Values estimated by a neural network for real and hypothetical materials

interface of InAs with In0.5625Ga0.4375As0.625Sb0.375, coherently strained to (001)-oriented InAs; ML-HSE06 + SOC (remark: this method failed a lab check); hole barrier from the first layer into the second: -0.3 eV
interface of BeSe with Cd0.1875Mg0.8125S0.9375Te0.0625, coherently strained to (001)-oriented InP; ML-HSE06 + SOC (remark: this method failed a lab check); hole barrier from the first layer into the second: 0.7 eV
interface of InAlP (In fraction 0.5) with ZnSeTe (Te fraction 0.1875), coherently strained to (001)-oriented AlAs0.875Sb0.125; ML-HSE06 + SOC (remark: this method failed a lab check); hole barrier from the first layer into the second: -0.1 eV
Al0.4375Ga0.5625As/Al0.125Ga0.875As on GaAs(110); ML-HSE06 + SOC (remark: this method failed a lab check); hole barrier from the first layer into the second: -0.2 eV
interface of InGaAs (In fraction 0.3125) with AlAs, coherently strained to (001)-oriented GaAs0.875Sb0.125; ML-HSE06 + SOC (remark: this method failed a lab check); hole barrier from the first layer into the second: 0.6 eV
interface of InAlAs (In fraction 0.625) with InAlP (In fraction 0.625), coherently strained to (110)-oriented AlP0.3125Sb0.6875; ML-HSE06 + SOC (remark: this method failed a lab check); hole barrier from the first layer into the second: 0.3 eV
GaAs/In0.5Al0.5As0.5P0.5 on GaAs(110); ML-HSE06 + SOC (remark: this method failed a lab check); hole barrier from the first layer into the second: 0.4 eV
interface of ZnTe with HgCdSe (Hg fraction 0.375), coherently strained to (001)-oriented Zn0.575Cd0.425Se; ML-HSE06 + SOC (remark: this method failed a lab check); hole barrier from the first layer into the second: 0.6 eV
interface of InGaAs (In fraction 0.125) with InAlAs (In fraction 0.375), coherently strained to (001)-oriented In0.3125Ga0.6875P; ML-HSE06 + SOC (remark: this method failed a lab check); hole barrier from the first layer into the second: 0.2 eV
GaP0.1875Sb0.8125/In0.5625Ga0.4375As on GaSb(001); ML-HSE06 + SOC (remark: this method failed a lab check); hole barrier from the first layer into the second: 0.4 eV
interface of In0.0625Al0.75Ga0.1875Sb with AlGaSb (Al fraction 0.125), coherently strained to (001)-oriented GaSb; ML-HSE06 + SOC (remark: this method failed a lab check); hole barrier from the first layer into the second: -0.2 eV
interface of In0.1875Al0.8125As0.3125P0.6875 with GaAs, coherently strained to (001)-oriented In0.375Al0.625As; ML-HSE06 + SOC (remark: this method failed a lab check); hole barrier from the first layer into the second: -0.7 eV
interface of GaP with InAlP (In fraction 0.375), coherently strained to (001)-oriented AlAs0.3125P0.6875; ML-HSE06 + SOC (remark: this method failed a lab check); hole barrier from the first layer into the second: 0.3 eV
interface of In0.25Ga0.75As0.5625P0.4375 with Al0.4375Ga0.5625As0.75Sb0.25, coherently strained to (001)-oriented GaAs; ML-HSE06 + SOC (remark: this method failed a lab check); hole barrier from the first layer into the second: -0.3 eV
interface of AlGaN (Al fraction 0.75) with In0.1875Al0.375Ga0.4375N, coherently strained to (0001)-oriented GaN; ML-HSE06 + SOC (remark: this method failed a lab check); hole barrier from the first layer into the second: -0.4 eV
In0.5625Al0.4375P/In0.3125Ga0.6875As on In0.625Al0.375As(001); ML-HSE06 + SOC (remark: this method failed a lab check); hole barrier from the first layer into the second: -0.6 eV
interface of SiGe (Ge fraction 0.34375) with Sn, coherently strained to (001)-oriented Si; ML-HSE06 + SOC (remark: this method failed a lab check); hole barrier from the first layer into the second: -0.8 eV
In0.3125Ga0.6875As0.4375P0.5625/Al0.8125Ga0.1875As on GaAs(001); ML-HSE06 + SOC (remark: this method failed a lab check); hole barrier from the first layer into the second: 0.2 eV
interface of ZnMgTe (Zn fraction 0.3125) with HgMgTe (Hg fraction 0.125), coherently strained to (110)-oriented Cd0.375Mg0.625Te; ML-HSE06 + SOC (remark: this method failed a lab check); hole barrier from the first layer into the second: 0.1 eV
interface of In0.375Al0.625As0.5P0.5 with GaAsSb (Sb fraction 0.375), coherently strained to (110)-oriented In0.3125Al0.6875P; ML-HSE06 + SOC (remark: this method failed a lab check); hole barrier from the first layer into the second: -1.1 eV
interface of InGaAs (In fraction 0.5) with In0.625Ga0.375As0.8125Sb0.1875, coherently strained to (001)-oriented InP; ML-HSE06 + SOC (remark: this method failed a lab check); hole barrier from the first layer into the second: -0.3 eV
interface of GaAs with InAsP (P fraction 0.875), coherently strained to (001)-oriented InP; ML-HSE06 + SOC (remark: this method failed a lab check); hole barrier from the first layer into the second: 0.5 eV
interface of InAlAs (In fraction 0.1875) with In0.1875Al0.5625Ga0.25As0.375Sb0.625, coherently strained to (001)-oriented InP; ML-HSE06 + SOC (remark: this method failed a lab check); hole barrier from the first layer into the second: -0.7 eV
interface of CdSSe (Se fraction 0.125) with Cd0.1875Mg0.8125S0.25Se0.75, coherently strained to (001)-oriented InP; ML-HSE06 + SOC (remark: this method failed a lab check); hole barrier from the first layer into the second: 0.2 eV
interface of InAs with InGaSb (In fraction 0.1875), coherently strained to (001)-oriented AlSb; ML-HSE06 + SOC (remark: this method failed a lab check); hole barrier from the first layer into the second: -0.5 eV
InP/CdSe0.8125Te0.1875 on GaAs(110); ML-HSE06 + SOC (remark: this method failed a lab check); hole barrier from the first layer into the second: -0.1 eV
In0.8125Al0.1875P0.875Sb0.125/In0.25Al0.3125Ga0.4375As on In0.6875Al0.3125As(001); ML-HSE06 + SOC (remark: this method failed a lab check); hole barrier from the first layer into the second: -0.2 eV
In0.75Al0.25As0.875Sb0.125/GaSb on GaSb(001); ML-HSE06 + SOC (remark: this method failed a lab check); hole barrier from the first layer into the second: -0.5 eV
interface of InGaP (In fraction 0.625) with GaP, coherently strained to (001)-oriented InP; ML-HSE06 + SOC (remark: this method failed a lab check); hole barrier from the first layer into the second: -0.3 eV
interface of InGaAs (In fraction 0.375) with MgS0.0625Se0.4375Te0.5, coherently strained to (001)-oriented InP; ML-HSE06 + SOC (remark: this method failed a lab check); hole barrier from the first layer into the second: 0.9 eV
interface of In0.5Al0.0625Ga0.4375As with GaAsSb (Sb fraction 0.125), coherently strained to (001)-oriented In0.25Ga0.75As; ML-HSE06 + SOC (remark: this method failed a lab check); hole barrier from the first layer into the second: -0.1 eV
interface of CdSSe (Se fraction 0.875) with Hg0.125Mg0.875S0.25Se0.4375Te0.3125, coherently strained to (110)-oriented GaSb; ML-HSE06 + SOC (remark: this method failed a lab check); hole barrier from the first layer into the second: 0.0 eV